For comparison, PrBe3P3 has an ML-estimated volume per atom of 15.82 Å³ per atom.
Product: KNa2In9Te15
ML-estimated band gap: 1.21 eV